silver gallium bromide (Ag3GaBr6) in R-3c, No. 167 by ML-HSE06 → ε∞ 4.25